crystal; space group; theory; remark; result
Al0.75In0.25Sb/Al0.5In0.5Sb heterostructure grown on InP(001); -; ML-HSE06 with spin–orbit coupling; this method failed a lab check; Ev(In0.25Al0.75Sb) - Ev(In0.5Al0.5Sb) -0.2 eV
Ca3Al2N4; P212121; ML-r2SCAN meta-GGA; -; electronic dielectric constant 5.0